| Crystal | Symmetry | Method | Maximum d_33 over all directions [pC/N] |
|---|---|---|---|
| CaAl12O19 | P63mc | ML-DFT-r2SCAN | 4 |